Learned estimates of DFT results for known or invented materials (not simulated directly).

Task: estimate the ML-DFT (r2SCAN) result for CdSb9Ir3Pd3 in C2/m.
Answer: elastic constant (C11) 188 GPa

Q: What does ML-DFT (r2SCAN) give for tetragonal Ga4 Pt13 Si2 in P4/mmm, tetragonal?
A: The least unscreened plasma energy over polarisations is 2.4 eV.

Task: estimate the ML-DFT (r2SCAN) result for Ni3V7O20 in Cmmm.
Answer: lead of parallel spins over the best other order -3 meV per magnetic atom

Task: estimate the ML-DFT (r2SCAN) result for orthorhombic Ag1 Bi1 Hf1 S4 in Imma, orthorhombic.
Answer: Young's modulus 60 GPa

Task: estimate the ML-DFT (r2SCAN) result for triclinic As6 Ca7 N20 Np2 Sr3 in P1̄, triclinic.
Answer: hole polaron binding 196 meV

Q: What does ML-DFT (r2SCAN) give for Y5Rh4In in P4/mmm?
A: The interband ε2 (5 eV) is 9.

Q: What does ML-DFT (r2SCAN) give for Sr3Al2Cu3SiPt in Immm?
A: The reflectance (550 nm) is 56 %.

Q: What does ML-DFT (r2SCAN) give for hexagonal Au3 Ca1 Pd5 Sc2 Zr1 in P6/mmm, hexagonal?
A: The elastic constant (C33) is 168 GPa.

Task: estimate the ML-DFT (r2SCAN) result for trigonal As4 Co1 Ge2 Rh11 Y4 in P31m, trigonal.
Answer: hydrostatic bulk modulus 163 GPa

Q: What does ML-hybrid DFT (HSE06) give for NaTl2PuCl6 in C2/m?
A: The estimated band gap with spin-orbit coupling is 3.1 eV.

Task: estimate the ML-DFT (r2SCAN) result for trigonal Cs1 Ga1 O8 W2 in P3̄m1, trigonal.
Answer: electron density of states mass 9 m_e

Q: What does ML-r²SCAN+rVV10 give for tetragonal Ag2 Mg1 Sn1 Te4 in I4̄2m, tetragonal?
A: The hole mass (along c) is 0.6 m_e.